compound; symmetry; method; absolute DOS spin polarization at E_F [%]
Sr4MnRuO8; P4/mmm; ML-r2SCAN; 19.7